Predictions of a model fitted to DFT for materials that may not exist (not simulated directly).

* strontium tellurite (Pnma, orthorhombic), substitutional P impurity at the O site (PO), in the growth regime where the defect forms most readily: ML-r2SCAN+rVV10 with HSE06 band edges (remark: further charges may be stable) E_form (EF at midgap) 6.32 eV
* niobium digermanide (Cmcm, orthorhombic), Ge/Nb site exchange, charge: 0: ML-r²SCAN formation energy of a close antisite pair 3.57 eV
* CaSiC2 (I4_1/amd, tetragonal), (116) surface: ML-r²SCAN work function 3.13 eV
* Cs2NbI2Cl4 (I4/mmm, tetragonal): ML-HSE estimated energy gap 1.33 eV